Predictions of a model fitted to DFT for known or invented materials:

Task: estimate the ML-r2SCAN+rVV10 with HSE06 band edges result for the point defect Mg_{Cu} in copper tungsten sulfide (Cu2WS4) [I-42m] (in the growth environment that most promotes this defect) (remark: further charges may be stable).
Answer: defect formation energy with EF halfway between the VBM and CBM 2.16 eV

Q: What does ML-r2SCAN with HSE06 band edges give for the point defect P_{S} in Rb6Zn9Ga2S14 [R-3] (in the growth environment that most promotes this defect) (remark: further charges may be stable)?
A: The defect formation energy with EF halfway between the VBM and CBM is 0.68 eV.

Task: estimate the ML-r2SCAN+rVV10 with HSE06 band edges result for the point defect W_{Sb} in InSbS3 [Pnma] (in the growth environment that most promotes this defect) (remark: further charges may be stable).
Answer: defect formation energy with EF halfway between the VBM and CBM 1.58 eV

Q: What does ML-r2SCAN with HSE06 band edges give for interstitial Ca in CaMoO4 [P1] (in the growth that favours it most) (remark: further charges may be stable)?
A: The defect formation energy with EF halfway between the VBM and CBM is 0.90 eV.

Task: estimate the ML-r2SCAN+rVV10 with HSE06 band edges result for the point defect v_{O} in C6H10N4O [P-1] (in the growth environment that most promotes this defect) (remark: further charges may be stable).
Answer: defect formation energy with EF halfway between the VBM and CBM 1.11 eV

Q: What does ML-r2SCAN with HSE06 band edges give for the point defect v_{Ca} in CaMg2F6 [P42/mnm] (in the growth environment that most promotes this defect) (remark: further charges may be stable)?
A: The defect formation energy with EF halfway between the VBM and CBM is -0.67 eV.

Q: What does ML-r2SCAN with HSE06 band edges give for interstitial Li in SiC [P63mc] (in the growth that favours it most) (remark: further charges may be stable)?
A: The defect formation energy with EF halfway between the VBM and CBM is 1.35 eV.

Task: estimate the ML model of the study of a defect (r2SCAN, against HSE06's band edges) result for the point defect Np_{i} in Hf7WO16 [P-1] (remark: further charges may be stable).
Answer: defect formation energy at mid-gap under the most favorable growth conditions 4.20 eV